Values estimated by a neural network for real and hypothetical materials (not first-principles results)

When Pr$_{2}$GeO$_{4}$Te in Pbcm, orthorhombic (temp. 300 K) is calculated with ML-r2SCAN meta-GGA, the lattice contribution to thermal conductivity in the isotopically pure limit is 2.77 W/(m K).
When CrCuSnAs$_{2}$S$_{7}$ in Pnma, orthorhombic (temp. 300 K) is calculated with ML-r²SCAN+rVV10, the lattice contribution to thermal conductivity in the isotopically pure limit is 2.12 W/(m K).
When Na$_{3}$AsOS$_{3}$ in Cmc2$_{1}$, orthorhombic (temp. 300 K) is calculated with ML-r2SCAN meta-GGA, the lattice contribution to thermal conductivity in the isotopically pure limit is 0.95 W/(m K).
When Sr$_{2}$(SiN$_{2}$)F$_{2}$ in P-3m1, trigonal (temp. 300 K) is calculated with ML-r2SCAN meta-GGA, the lattice contribution to thermal conductivity in the isotopically pure limit is 5.6 W/(m K).